Learned estimates of DFT results

Calculations on TaMgSbO6 (space group P-31c) with ML-HSE yield a predicted least direct gap with spin-orbit coupling of 4.85 eV.

Calculations on ThLi2Rb2S4 (space group C2/m) with ML-r²SCAN+rVV10 yield a predicted least direct gap with spin-orbit coupling of 2.98 eV.

Calculations on CaNaAt3 (space group R3c) with ML-HSE yield a predicted least direct gap with spin-orbit coupling of 2.88 eV.

With ML-r²SCAN+rVV10, we obtain for CeKPo2 (space group R-3m) a predicted least direct gap with spin-orbit coupling of 0.67 eV.